# A fitted model's guesses (not simulated directly)

Crystal	Space group	System	Functional	Remark	Result
LiYb4NiO8	Cmmm	-	ML-r2SCAN+U and HSE06	-	high-frequency dielectric constant 4.51
a-Ge0.37Te0.52S0.11	-	-	ML-r2SCAN+D3	a learned potential made the glass	estimated E_g excluding tail states 1.00 eV
Ta5Si3 on an InAs (001) substrate	-	-	ML-r2SCAN with HSE06 band edges	this method failed a lab check	electron Schottky barrier -0.35 eV
a-W0.42Nb0.22Zn0.19Sn0.17O2.34	-	-	ML-r²SCAN	a learned potential made the glass	static dielectric constant 12.8
Hf4C3Sb	P63/mmc	(21-30) surface	ML-r²SCAN	-	surface energy σ 1.97 J/m^2
Ti2MgBa2O7	No. 113	Nb incorporated on the Ba sublattice (Nb_Ba), under the most favorable growth conditions for the defect	ML-r2SCAN with HSE06 band edges	further charges may be stable	defect formation energy with E_F halfway between the VBM and CBM 0.41 eV
AlSb	-	C incorporated on the Al sublattice (C_Al)	ML-HSE06	further charges may be stable	(1+/0) defect level above the top of the valence band 0.88 eV
Sb2Te (0001) [P-3m1] on top of LaRhO3 (100) [Pnma]	-	-	ML-r2SCAN+rVV10 with HSE06 band edges	this method failed a lab check	electron Schottky barrier 0.89 eV
Rb2PtH6	Fm-3m	neutral Rb vacancy, Rb-rich	ML-r²SCAN	-	formation enthalpy 4.12 eV
Ca2Sb5O9	No. 123	-	ML-r²SCAN	-	average linear thermal expansion coefficient at 300 K 12.1 ppm/°C
SrAt2	No. 164	F incorporated on the Sr sublattice (F_Sr)	ML-r2SCAN with HSE06 band edges	further charges may be stable	(0/1-) defect level above the top of the valence band 0.85 eV
Au (001) on top of M′-fergusonite-structured YTaO4 (010)	-	-	ML-r2SCAN+rVV10	this method failed a lab check	interfacial cleavage energy 0.54 J/m^2
ThPaAgO5	No. 15	-	ML-r²SCAN	-	m_e* 13.5 m_e
ZnS (110) [F-43m]/ScAlN2 (110) [Pmc2_1] [wurtzite (10-10)] heterojunction	-	-	ML-r2SCAN+rVV10 with HSE06 band edges	-	hole barrier from ZnS into ScAlN2 0.28 eV
CuHoPbSe3	No. 14	-	ML-r2SCAN+rVV10	-	isotopically pure average lattice thermal conductivity at 300 K (r2SCAN, BTE) 0.73 W/mK
AlBiF6	No. 148	Bi–Al antisite pair, charge: 0	ML-r²SCAN	-	formation energy of a close antisite pair 2.38 eV